{"formula": "Al₃Sc(111)/Si-terminated CoSi(111) (FeSi type) interface", "xc": "ML-r2SCAN+rVV10", "remark": "this method failed a lab check", "ideal work of separation (W_sep) [J/m²]": 2.95}
{"formula": "Au(111)/LaAlO₃(101̄0) (rhombohedral perovskite type) interface", "xc": "ML-r2SCAN+rVV10", "remark": "this method failed a lab check", "ideal work of separation (W_sep) [J/m²]": 0.73}
{"formula": "K(110)/PdSi(011) (MnP type) interface", "xc": "ML-r2SCAN+rVV10", "remark": "this method failed a lab check", "ideal work of separation (W_sep) [J/m²]": 1.33}
{"formula": "In(101)/TiSi₂(111) (C49 structure) interface", "xc": "ML-r2SCAN+rVV10", "remark": "this method failed a lab check", "ideal work of separation (W_sep) [J/m²]": 1.26}
{"formula": "Ni(001)/ZnO(101̄0) (wurtzite type) interface", "xc": "ML-r2SCAN+rVV10", "remark": "this method failed a lab check", "ideal work of separation (W_sep) [J/m²]": 2.15}
{"formula": "Fe(110) on Mo-ended MoB2(0001) (rhombohedral MoB2 structure)", "xc": "ML-r2SCAN+rVV10", "remark": "this method failed a lab check", "ideal work of separation (W_sep) [J/m²]": 5.13}
{"formula": "CuZn(110)/CdF₂(110) (fluorite type) interface", "xc": "ML-r2SCAN+rVV10", "remark": "this method failed a lab check", "ideal work of separation (W_sep) [J/m²]": 1.06}
{"formula": "V(110)/MgTiO₃(0001) (ilmenite type) interface", "xc": "ML-r2SCAN+rVV10", "remark": "this method failed a lab check", "ideal work of separation (W_sep) [J/m²]": 2.21}
{"formula": "K(110)/Sr₂TiO₄(001) (K2NiF4 type) interface", "xc": "ML-r2SCAN+rVV10", "remark": "this method failed a lab check", "ideal work of separation (W_sep) [J/m²]": 0.37}
{"formula": "Pt₃Sn(111)/TaN(112̄0) (ε-TaN structure) interface", "xc": "ML-r2SCAN+rVV10", "remark": "this method failed a lab check", "ideal work of separation (W_sep) [J/m²]": 1.94}
{"formula": "Pd(111)/PtCoO₂(112̄0) (delafossite type) interface", "xc": "ML-r2SCAN+rVV10", "remark": "this method failed a lab check", "ideal work of separation (W_sep) [J/m²]": 2.45}
{"formula": "Pt(111) on Ru-ended RuSi(111) (caesium chloride structure)", "xc": "ML-r2SCAN+rVV10", "remark": "this method failed a lab check", "ideal work of separation (W_sep) [J/m²]": 3.97}
{"formula": "Ag(111) on Al2SiO5(101) (andalusite structure)", "xc": "ML-r2SCAN+rVV10", "remark": "this method failed a lab check", "ideal work of separation (W_sep) [J/m²]": 0.55}
{"formula": "Sn(100) on VN(001) (rock salt structure)", "xc": "ML-r2SCAN+rVV10", "remark": "this method failed a lab check", "ideal work of separation (W_sep) [J/m²]": 0.95}
{"formula": "Sn(100)/Cu₂O(111) (cuprite type) interface", "xc": "ML-r2SCAN+rVV10", "remark": "this method failed a lab check", "ideal work of separation (W_sep) [J/m²]": 1.18}
{"formula": "TiN(001)/Ti-terminated Ti₂AlN(0001) (211 MAX type) interface", "xc": "ML-r2SCAN+rVV10", "remark": "this method failed a lab check", "ideal work of separation (W_sep) [J/m²]": 3.10}